Surrogate-model predictions

Compound, Symmetry, Case, Theory, Result
monoclinic HfO2, -, Cu_i-O_i pair, ML-predicted HSE06, "complex binding energy, Cu_i(+2) + O_i(0) → Cu_i–O_i(+2) 0.26 eV"
4H-SiC, -, nearest-neighbour configuration of a single O interstitial and Na at an interstitial site, surrogate HSE06, energy released by the reaction Na_i(+1) + O_i(-2) → Na_i–O_i(-1) 1.44 eV
alpha-quartz SiO2, "P3_221, no. 154", vanadium interstitial neighboring a Zr dopant on a Si site, surrogate HSE06, pairing energy (isolated defects minus complex) for EF at midgap 0.4 eV
zinc-blende GaAs, -, Hf in place of one Ga atom paired with Si substituting for As, ML-estimated HSE06, binding energy in the neutral charge state 1.76 eV